Compound; Space group; Case; Method; Result
Gd8VZn12Pd3; P4mm; Pd and Zn on each other's sites, charge: 0; ML-r2SCAN; defect formation energy E_form of a closely spaced antisite pair 0.2 eV
Sr3In4O9; Cmm2, orthorhombic; -; ML-r2SCAN0; static εr 14
Pu3BeS6; Cmc21; -; ML-r2SCAN+rVV10; K0 70 GPa
strontium chloride (111) (Fm-3m)/tantalum(V) nitride (001) (Cmcm) interface; -; -; ML-r2SCAN+rVV10 with HSE06 band edges; VBO (SrCl2 − Ta3N5) -2.3 eV